Estimates from a network trained on simulations:

According to ML-HSE06 on a learned potential's paths, Ca vacancy hopping in orthorhombic calcium selenate in Imma (ion charge: 2, path: the easiest) has an activation barrier for hopping of 1.18 eV. According to ML-HSE06 on a learned potential's paths, Na vacancy hopping in trigonal NaLi3S2 in P-3m1 (ion charge: 1, path: the easiest) has an activation barrier for hopping of 0.60 eV. According to ML-r2SCAN+rVV10 on a learned potential's paths, In vacancy hopping in rhombohedral TlInAl2Cl8 in R-3 (ion charge: 1, path: the easiest) has an activation barrier for hopping of 0.74 eV. At the ML-r2SCAN on a learned potential's paths level, Pd_i migration in tetragonal palladium monotelluride in P4_2/mmc (path: the easiest) shows an activation barrier for hopping of 0.42 eV. At the ML-r2SCAN on a learned potential's paths level, Si vacancy hopping in monoclinic NaMg2Si4RhO12 in P2_1 (ion charge: 2, path: the easiest) shows an activation barrier for hopping of 2.40 eV. At the ML-r2SCAN on a learned potential's paths level, Rh_i migration in tetragonal CrRhIr in I4mm (path: the easiest) shows an activation barrier for hopping of 0.61 eV. At the ML-r2SCAN on a learned potential's paths level, Ag migration by the vacancy mechanism in Ag12Zn3Ga in P4/mmm (path: the easiest) shows an activation barrier for hopping of 0.47 eV. At the ML-r2SCAN+U on a learned potential's paths level, O migration by the vacancy mechanism in BWO4 in C2/m (charge: -2, path: the easiest) shows an activation barrier for hopping of 1.18 eV. At the ML-HSE06 on a learned potential's paths level, vanadium vacancy hopping in monoclinic Fe2VO5 in P2_1/c (ion charge: 3, path: the easiest) shows an activation barrier for hopping of 2.01 eV. According to ML-HSE06 on a learned potential's paths, Sr vacancy hopping in orthorhombic Sr3(BH4)3(BO3) in Cmc2_1 (ion charge: 2, path: the easiest) has an activation barrier for hopping of 1.43 eV. At the ML-r2SCAN on a learned potential's paths level, Se vacancy hopping in orthorhombic SeZrO3 in Pbam (ion charge: 2, path: the easiest) shows an activation barrier for hopping of 1.40 eV. According to ML-r2SCAN+U on a learned potential's paths, Fe vacancy hopping in orthorhombic MnFeGeO4 in Pnma (ion charge: 2, path: the easiest) has an activation barrier for hopping of 0.93 eV. At the ML-HSE06 on a learned potential's paths level, Mg migration by the vacancy mechanism in MgGeN2 in Pna21 (charge: 2, path: the easiest) shows an activation barrier for hopping of 0.85 eV. At the ML-HSE06 on a learned potential's paths level, Tm vacancy hopping in M'-type thulium tantalate (ion charge: 3, path: the easiest) shows an activation barrier for hopping of 2.61 eV. At the ML-r2SCAN on a learned potential's paths level, Ge_i migration in tetragonal Hf3TiNi4Ge4 in I-42m (path: the easiest) shows an activation barrier for hopping of 1.22 eV. According to ML-r2SCAN+rVV10 on a learned potential's paths, I vacancy hopping in hexagonal Eu4OI6 in P6_3mc (ion charge: -1, path: the easiest) has an activation barrier for hopping of 0.57 eV. According to ML-HSE06 on a learned potential's paths, Ca vacancy hopping in monoclinic calcium orthogermanate in P2_1/c (ion charge: 2, path: the easiest) has an activation barrier for hopping of 1.25 eV. At the ML-r2SCAN on a learned potential's paths level, Au_i migration in tetragonal Ca2Au5Al2 in P4/mmm (path: the easiest) shows an activation barrier for hopping of 0.17 eV. At the ML-HSE06 on a learned potential's paths level, O migration by the vacancy mechanism in MnFeOsO5 in Cc (charge: 1, path: the easiest) shows an activation barrier for hopping of 0.98 eV. According to ML-HSE06 on a learned potential's paths, S vacancy hopping in tetragonal Zn3BeS4 in I-42m (ion charge: -2, path: the easiest) has an activation barrier for hopping of 1.69 eV. At the ML-HSE06 on a learned potential's paths level, O vacancy hopping in magnesia (ion charge: -2, path: the easiest) shows an activation barrier for hopping of 2.32 eV. At the ML-HSE06 on a learned potential's paths level, Ca vacancy hopping in orthorhombic Ni2CaO3 in Pmmn (ion charge: 2, path: the easiest) shows an activation barrier for hopping of 1.43 eV. At the ML-r2SCAN on a learned potential's paths level, O vacancy hopping in cubic lanthana in Ia-3 (ion charge: -2, path: the easiest) shows an activation barrier for hopping of 0.75 eV. According to ML-HSE06 on a learned potential's paths, Al vacancy hopping in monoclinic aluminium niobate in P2/c (ion charge: 3, path: the easiest) has an activation barrier for hopping of 2.14 eV. At the ML-HSE06 on a learned potential's paths level, S migration by the interstitial mechanism in Zn4TeS3 in P-43m (path: the easiest) shows an activation barrier for hopping of 0.61 eV. At the ML-r2SCAN on a learned potential's paths level, Ti vacancy hopping in monoclinic ZnGaAlTiN4 in Pc (ion charge: 2, path: the easiest) shows an activation barrier for hopping of 2.22 eV. At the ML-r2SCAN on a learned potential's paths level, Mg migration by the vacancy mechanism in MgIrGa2 in P21/c (path: the easiest) shows an activation barrier for hopping of 2.05 eV. According to ML-r2SCAN on a learned potential's paths, S vacancy hopping in cubic RhSbS in P2_13 (ion charge: -2, path: the easiest) has an activation barrier for hopping of 2.95 eV. At the ML-r2SCAN on a learned potential's paths level, Cd vacancy hopping in triclinic cadmium metaarsenate in P-1 (ion charge: 2, path: the easiest) shows an activation barrier for hopping of 1.52 eV. According to ML-r2SCAN on a learned potential's paths, Ga_i migration in cubic Ti3NiGa2N in Fd-3m (path: the easiest) has an activation barrier for hopping of 0.72 eV. According to ML-HSE06 on a learned potential's paths, Cr vacancy hopping in trigonal CuCr4VS8 in P3m1 (ion charge: 2, path: the easiest) has an activation barrier for hopping of 1.48 eV. At the ML-r2SCAN on a learned potential's paths level, O migration by the interstitial mechanism in Ac3YO6 in R-3 (charge: -2, path: the easiest) shows an activation barrier for hopping of 1.06 eV.